Approximate values from a learned model for possibly hypothetical materials (not calculations):

Compound; Space group; Method; low-frequency dielectric constant
Al2Sn2Se5; C2/m; ML-r2SCAN+rVV10; 24.2
Ca2NbAsO7; I4/mmm; ML-DFT-r2SCAN; 35.2
CuSeO4; P21/m; ML-DFT-r2SCAN; 8.2
GaAs3O9; P-1; ML-r2SCAN+U and HSE06; 7.0
Sn28P4C31; P-43m; ML-DFT-r2SCAN; 14.4
ScSe2; C2/m; ML-DFT-r2SCAN; 18.1
Ca2SrSiF2; P63/mmc; ML-DFT-r2SCAN; 22.8
Mg2ZnIn2S5; Cm; ML-DFT-r2SCAN; 9.5
Mg5Zn10Hg5Te12Se8; P42/mnm; ML-r2SCAN and r2SCAN+rVV10; 11.8
FeV2O4; I41/a; ML-r2SCAN+U and HSE06; 14.4
La3NbO4Se2F2; Pnma; ML-DFT-r2SCAN; 21.6
AgAlTe2; I-42d; ML-r2SCANh; 9.0